{"formula": "YScO3/LaAlxSc1−xO3 (x = 0.75) interface (substrate: SrTiO3(001))", "xc": "an ML model of a dielectric-dependent hybrid+SOC", "remark": "this method failed a lab check", "conduction band offset ΔEc (positive if lower in YScO3) [eV]": -0.8}
{"formula": "β-Ga2O3/β-(AlxGa1−x)2O3 (x = 0.125) interface (substrate: β-Al0.75In0.5Ga0.75O3(010))", "xc": "an ML model of a dielectric-dependent hybrid+SOC", "remark": "this method failed a lab check", "conduction band offset ΔEc (positive if lower in β-Ga2O3) [eV]": 0.2}
{"formula": "β-AlxIn1−xGaO3 (x = 0.75)/β-(AlxGa1−x)2O3 (x = 0.625) interface (substrate: β-In0.5Ga1.5O3(001))", "xc": "an ML model of a dielectric-dependent hybrid+SOC", "remark": "this method failed a lab check", "conduction band offset ΔEc (positive if lower in β-Al0.75In0.25GaO3) [eV]": 0.5}
{"formula": "PbTiO3/AgTa0.5Nb0.5O3 on SrTiO3(001)", "xc": "an ML model of a dielectric-dependent hybrid+SOC", "remark": "this method failed a lab check", "conduction band offset ΔEc (positive if lower in PbTiO3) [eV]": -0.2}
{"formula": "β-(AlxGa1−x)2O3 (x = 0.75)/β-Al1.25In0.25Ga0.5O3 interface (substrate: β-AlIn0.25Ga0.75O3(−201))", "xc": "an ML model of a dielectric-dependent hybrid+SOC", "remark": "this method failed a lab check", "conduction band offset ΔEc (positive if lower in β-Al1.5Ga0.5O3) [eV]": -0.4}
{"formula": "La0.5Y0.5Sc0.25In0.75O3/CaZrO3 interface (substrate: Ba0.5Ca0.5ZrO3(001))", "xc": "an ML model of a dielectric-dependent hybrid+SOC", "remark": "this method failed a lab check", "conduction band offset ΔEc (positive if lower in La0.5Y0.5Sc0.25In0.75O3) [eV]": 0.2}
{"formula": "Sr0.5Pb0.5Zr0.5Hf0.5O3/CaZr0.75Sn0.25O3 on SrSnO3(001)", "xc": "an ML model of a dielectric-dependent hybrid+SOC", "remark": "this method failed a lab check", "conduction band offset ΔEc (positive if lower in Sr0.5Pb0.5Zr0.5Hf0.5O3) [eV]": 0.9}
{"formula": "LaScO3/BaTiO3 on Ba0.5Pb0.5HfO3(001)", "xc": "an ML model of a dielectric-dependent hybrid+SOC", "remark": "this method failed a lab check", "conduction band offset ΔEc (positive if lower in LaScO3) [eV]": -2.7}
{"formula": "PbTiO3/SrxCa1−xHfO3 (x = 0.5) interface (substrate: Ba0.5Pb0.5Zr0.5Ti0.5O3(001))", "xc": "an ML model of a dielectric-dependent hybrid+SOC", "remark": "this method failed a lab check", "conduction band offset ΔEc (positive if lower in PbTiO3) [eV]": 2.7}
{"formula": "NaSbO3/KNb0.25Sb0.75O3 on SrTiO3(001)", "xc": "an ML model of a dielectric-dependent hybrid+SOC", "remark": "this method failed a lab check", "conduction band offset ΔEc (positive if lower in NaSbO3) [eV]": 0.5}
{"formula": "YxBi1−xScO3 (x = 0.5)/KTaxSb1−xO3 (x = 0.25) interface (substrate: PrScO3(001))", "xc": "an ML model of a dielectric-dependent hybrid+SOC", "remark": "this method failed a lab check", "conduction band offset ΔEc (positive if lower in Y0.5Bi0.5ScO3) [eV]": -2.7}
{"formula": "KNbO3/Sr0.5Pb0.5Hf0.75Ti0.25O3 interface (substrate: NdScO3(001))", "xc": "an ML model of a dielectric-dependent hybrid+SOC", "remark": "this method failed a lab check", "conduction band offset ΔEc (positive if lower in KNbO3) [eV]": 1.5}
{"formula": "LaIn0.5Y0.5O3/BaTiO3 on Sr0.5Pb0.5SnO3(001)", "xc": "an ML model of a dielectric-dependent hybrid+SOC", "remark": "this method failed a lab check", "conduction band offset ΔEc (positive if lower in LaIn0.5Y0.5O3) [eV]": -2.9}
{"formula": "LaAlxSc1−xO3 (x = 0.5)/KxNa1−xTaO3 (x = 0.5) interface (substrate: AgNbO3(001))", "xc": "an ML model of a dielectric-dependent hybrid+SOC", "remark": "this method failed a lab check", "conduction band offset ΔEc (positive if lower in LaAl0.5Sc0.5O3) [eV]": -2.6}
{"formula": "Sr0.5Pb0.5Hf0.75Sn0.25O3/LaLuO3 interface (substrate: LaInO3(001))", "xc": "an ML model of a dielectric-dependent hybrid+SOC", "remark": "this method failed a lab check", "conduction band offset ΔEc (positive if lower in Sr0.5Pb0.5Hf0.75Sn0.25O3) [eV]": 2.2}
{"formula": "SrxPb1−xSnO3 (x = 0.5)/SrHfO3 interface (substrate: KTa0.25Nb0.75O3(001))", "xc": "an ML model of a dielectric-dependent hybrid+SOC", "remark": "this method failed a lab check", "conduction band offset ΔEc (positive if lower in Sr0.5Pb0.5SnO3) [eV]": 2.0}